| Compound | Space group | Theory | Incompressibility [GPa] |
|---|---|---|---|
| Rb3LuNb2O8 | P-3m1 | ML-r2SCAN | 43.4 |
| V3O5 | Cc | ML-r2SCAN+U | 201 |